Predictions of a model fitted to DFT for materials that may not exist.

crystal	space group	system	theory	remark	result
Al (110)/monolayer HfS2 contact	-	-	ML-r2SCAN+rVV10 with HSE06 band edges	this method failed a lab check	n-type Schottky barrier height 0.26 eV
YTiO3	No. 62	-	ML-r2SCAN+U	-	formation energy from the elements -3.60 eV atom⁻¹
ZnBe3Se4	No. 215	As_{Se} defect	ML-DFT-HSE06	further charges may be stable	(0/−) defect level above the top of the valence band 1.01 eV
CaTaNbO6	P-31c	neutral O vacancy, O-rich	ML-r2SCAN+U	-	defect formation enthalpy ΔH_f 6.16 eV
TaB on BP(001)	-	-	ML-DFT-r2SCAN	-	interface energy per unit area 2.35 J/m²
Y3Pd3Al2	P63/mcm	-	ML-DFT-r2SCAN	-	predicted band gap 0.00 eV
crystalline Ir3Ru on amorphous HfO2	-	-	ML-DFT-r2SCAN	a learned potential made the glass	rigid work of separation 1.47 J/m²
F-43m ErNiSb (110)/R3m BaTiO3 (11-20) interface	-	-	ML-r2SCAN+rVV10 with HSE06 band edges	4f levels left out	valence band offset (ErNiSb relative to BaTiO3) 3.42 eV